Surrogate-model predictions

Compound; Space group; Case; Method; Remark; Result
α-quartz GeO2; P3121; In atom occupying a Ge site next to interstitial F; estimated HSE06; -; neutral binding energy 1.15 eV
monoclinic ZrO2; -; complex of In on the Zr sublattice and the Cl_O substitutional defect at nearest-neighbour separation; ML-estimated HSE06; shallow levels aren't counted; ε(-1/-2) above the valence band maximum 4.99 eV